Machine-learning estimates, not calculations

One In atom in place of a host Ga atom immediately neighbouring an interstitial Mn atom in ZB GaAs was studied in ML-HSE06, where its charge-neutral pair binding energy equals 0.07 eV.

The nearest-neighbour configuration of the Mg_Mo substitutional defect and the Re_Mo substitutional defect in bulk 2H-MoS2 was studied in estimated HSE06, where its binding energy (positive if they attract) (Mg_Mo(-3) + Re_Mo(0) → Mg_Mo–Re_Mo(-3)) equals 0.66 eV.

The Be_Hf-In_Hf complex in HfO2 (Pca21) was studied in ML-predicted HSE06, where its energy lowering upon pairing, Be_Hf(-2) + In_Hf(-1) → Be_Hf–In_Hf(-3) equals -0.07 eV.

The interstitial Co atom with charge 0 in Ga2O3 (β-phase) was studied in ML-estimated r2SCAN, where its hopping barrier for long-range diffusion equals 0.07 eV.

A Li interstitial beside Ta replacing an Al atom in wurtzite AlN was studied in ML-estimated HSE06, where its defect-pair binding energy for Ta_Al(-1) + Li_i(+1) → Ta_Al–Li_i(0) equals 1.39 eV.

The +3 state of Ni interstitial in GaN (P63mc) (wurtzite) was studied in estimated r2SCAN, where its migration barrier equals 1.46 eV.

The +2 state of Cr_int in zinc-blende ZnSe was studied in ML-r2SCAN, where its kinetic barrier to long-range diffusion equals 0.65 eV.

Within estimated HSE06, silicon in place of one zirconium atom beside substitutional indium on the zirconium sublattice in HfZrO4 (Pc) (an ordered alloy) (remark: shallow levels aren't counted) is found to have a E_C − ε(+1/0) of 4.91 eV.

Within ML-HSE06, the O vacancy paired with interstitial Li in bixbyite In2O3 is found to have a binding energy of the neutral pair of -0.02 eV.

An extra, interstitial nitrogen atom beside antimony on the lanthanum site in hexagonal La2O3 (P-3m1) was studied in estimated HSE06 (remark: shallow levels aren't counted), where its -1/-3 level, VBM-referenced equals 4.36 eV.

Within surrogate HSE06, the 1NN complex of substitutional S on the F site with a single Ca vacancy in fluorite CaF2 is found to have a stabilization energy of the pair in S_F(-1) + v_Ca(-2) → S_F–v_Ca(-3) of -0.2 eV.

Within surrogate HSE06, the Ca_Ga-Si_P pair in cubic GaP (remark: shallow levels aren't counted) is found to have an energy of the 0/-1 transition below the conduction band bottom of 1.98 eV.